# Predictions of a model fitted to DFT for known or invented materials (not calculations)

With ML-DFT (r2SCAN), we obtain for the (10-12) surface of Ti5Ge3C (P63/mcm) a work function of 3.97 eV.
Calculations on the (11$\bar{2}$0) facet of Mg$_{5}$Hf$_{2}$Ta$_{3}$Ru$_{10}$ (No. 166) with ML-DFT (r2SCAN) yield a work function of 4.44 eV.
With ML-DFT (r2SCAN), we obtain for the (010) surface of Co2Cu (Fddd) a work function of 4.73 eV.
Calculations on the (013) surface of La2Cu2Ga (Immm) with ML-DFT (r2SCAN) yield a work function of 3.05 eV.